compound; symmetry; theory; result
LaNbO4; I41/a; ML-DFT-r2SCAN; mean longitudinal polar phonon 57.9 meV
orthorhombic ZnHfGe3; Pnma, orthorhombic; ML-DFT-r2SCAN; formation energy with spin-orbit coupling -0.22 eV/atom
Li4TiSiO6; C2; ML-r²SCAN shifted to the HSE06 gap; birefringence at 589 nm 0.116
triclinic Cu9O10(2-21) surface; P-1, triclinic; ML-r²SCAN+U; predicted gap at face 0.13 eV
orthorhombic PtNi4Ti7Pr7; Pnma, orthorhombic; ML-DFT-r2SCAN; longitudinal sound speed 3.90 km/s
rhombohedral In3Mg5Ba4P2; R3m, rhombohedral; ML-DFT-r2SCAN; reflectance (dip in reflectance) 38.6 %
Sn2PdPtS6; C2/m; ML-r²SCAN+rVV10; vibrational free energy (600 K) -127 meV/atom
tetragonal RhFeNb2; P4/m, tetragonal; ML-DFT-r2SCAN; interband ε2 (1.5 eV) 38.2